Calculated results with some random noise added

approximate HSE06 run on monoclinic HfO2, nearest-neighbor pair of a V_O vacancy and a niobium atom occupying a hafnium site finished: binding energy associated with Nb_Hf(0) + v_O(+1) → Nb_Hf–v_O(+1) = 0.27 eV